IrRh$_{4}$V$_{5}$ [P4/mmm, No. 123] by ML-r2SCAN meta-GGA -> bulk modulus B$_{0}$ 242 GPa
ZnIn5 [I4/mcm] by ML-r2SCAN meta-GGA -> bulk modulus B$_{0}$ 43.2 GPa
CoICl [I2$_{1}$2$_{1}$2$_{1}$, No. 24] by ML-r2SCAN+U -> bulk modulus B$_{0}$ 9.9 GPa
La6Ni2Ga [Immm] by ML-r2SCAN meta-GGA -> bulk modulus B$_{0}$ 39.6 GPa
ScNiCa [P$\bar{6}$2m, No. 189] by ML-r2SCAN meta-GGA -> bulk modulus B$_{0}$ 53 GPa
Al$_{3}$Fe$_{6}$Cr [P2$_{1}$/m, No. 11] by ML-DFT (PBEsol) -> bulk modulus B$_{0}$ 216 GPa
GdCsSiO$_{4}$ [P2$_{1}$2$_{1}$2$_{1}$, No. 19] by ML-r2SCAN+rVV10 -> bulk modulus B$_{0}$ 74 GPa
Ga$_{2}$Er$_{3}$La$_{3}$Se$_{12}$ [Pnma, No. 62] by ML-r2SCAN+rVV10 -> bulk modulus B$_{0}$ 68 GPa
C$_{15}$H$_{14}$BrN$_{2}$O$_{3}$V [Pc, No. 7] by ML-r2SCAN+rVV10 -> bulk modulus B$_{0}$ 12.7 GPa
Pt$_{2}$OsV$_{2}$ [P4/mnc, No. 128] by ML-DFT (PBEsol) -> bulk modulus B$_{0}$ 286 GPa
Ru$_{3}$Bi$_{3}$Co$_{7}$Ga$_{7}$N$_{5}$ [F$\bar{4}$3m, No. 216] by ML-r2SCAN meta-GGA -> bulk modulus B$_{0}$ 155 GPa
ordered TiTePtGa$_{0.5}$Al$_{0.5}$ [P$\bar{4}$m2, No. 115] by ML-r2SCAN meta-GGA -> bulk modulus B$_{0}$ 112 GPa
CsIn2AgSe2S2 [P3121] by ML-r2SCAN meta-GGA -> bulk modulus B$_{0}$ 29.1 GPa
CaAs$_{14}$IrRu$_{21}$ [P$\bar{3}$m1, No. 164] by ML-r2SCAN meta-GGA -> bulk modulus B$_{0}$ 206 GPa
In$_{2}$AlGd$_{3}$NaAsS$_{8}$ [P1, No. 1] by ML-r2SCAN meta-GGA -> bulk modulus B$_{0}$ 54 GPa
Pd$_{2}$RhV$_{2}$ [I4/mmm, No. 139] by ML-DFT (PBEsol) -> bulk modulus B$_{0}$ 224 GPa
TaMgO$_{3}$ [C2, No. 5] by ML-r2SCAN meta-GGA -> bulk modulus B$_{0}$ 170 GPa
GeSi6C7 [R3] by ML-r2SCAN meta-GGA -> bulk modulus B$_{0}$ 225 GPa
Ba4Fe2Co2NiSn [P-6] by ML-r2SCAN meta-GGA -> bulk modulus B$_{0}$ 31.8 GPa
InSc$_{3}$O$_{6}$ [R$\bar{3}$, No. 148] by ML-r2SCAN+rVV10 -> bulk modulus B$_{0}$ 181 GPa
AgCa$_{4}$I$_{3}$ [Pmm2, No. 25] by ML-r2SCAN meta-GGA -> bulk modulus B$_{0}$ 24.0 GPa
TiFeAu2 [P4/nmm] by ML-r2SCAN meta-GGA -> bulk modulus B$_{0}$ 148 GPa
Cd2TeSe [Amm2] by ML-r2SCAN+rVV10 -> bulk modulus B$_{0}$ 45.7 GPa
Al$_{4}$Ir$_{3}$Mn [Im$\bar{3}$m, No. 229] by ML-r2SCAN meta-GGA -> bulk modulus B$_{0}$ 209 GPa